Surrogate-model predictions

At the estimated HSE06 level, N at a site normally held by O as a nearest neighbour of an interstitial Be atom in HfO2 [Pca21] shows an energy gain upon N_O(+3) + Be_i(+2) → N_O–Be_i(+5) of -0.78 eV.

According to ML-HSE06, Al occupying one Si site and Pd on the Si sublattice side by side in 4H-SiC has a defect-pair binding energy for Al_Si(-1) + Pd_Si(-1) → Al_Si–Pd_Si(-2) of -0.39 eV.

According to estimated HSE06, Zn on the Al sublattice as a nearest neighbour of substitutional Zr on the Al site in w-AlN has a complex binding energy, Zn_Al(-1) + Zr_Al(0) → Zn_Al–Zr_Al(-1) of 0.18 eV.

According to ML-estimated HSE06, a complex of lithium in place of one silicon atom and interstitial sodium in α-quartz SiO2 has an energy released by the reaction Li_Si(0) + Na_i(+1) → Li_Si–Na_i(+1) of 1.27 eV.

According to ML-predicted HSE06, the nearest-neighbour configuration of one Te atom in place of a host Si atom and an extra Li atom between lattice sites in silicon has a complex binding energy, Te_Si(+2) + Li_i(+1) → Te_Si–Li_i(+3) of -0.74 eV.

At the estimated HSE06 level, the W_Al-Co_i pair in θ-Al2O3 shows a binding energy of the 0 complex of 1.27 eV.

According to estimated HSE06, the Be_Ga-H_i complex in zinc-blende GaAs has a binding energy of the 0 complex of 0.74 eV.

According to ML-estimated HSE06, Hf on the Si sublattice as a nearest neighbour of one As atom in place of a host N atom in β-Si3N4 has a binding energy (positive if they attract) (As_N(0) + Hf_Si(-2) → As_N–Hf_Si(-2)) of 0.77 eV.

According to ML-estimated HSE06, the nearest-neighbour pair of interstitial O and substitutional P on the O site in monoclinic ZrO2 has a defect-pair binding energy for P_O(+3) + O_i(0) → P_O–O_i(+3) of 4.75 eV.

At the surrogate HSE06 level, Bi on Ge's site next to interstitial K in diamond-cubic Ge [Fd-3m] shows an energy gain upon Bi_Ge(+1) + K_i(+1) + 2 e⁻ → Bi_Ge–K_i(0) of 0.02 eV.

At the ML-predicted HSE06 level, C substituting for N directly beside a single La atom replacing Ga in wurtzite GaN (remark: shallow levels aren't counted) shows a ε(0/-1) referenced to the valence band edge of 1.55 eV.

At the ML-r2SCAN level, C migration by the vacancy mechanism in Si2N2O [Cmc21] (orthorhombic, on N's site, paired with a vacancy of N, charge 0) shows a migration barrier of 4.58 eV.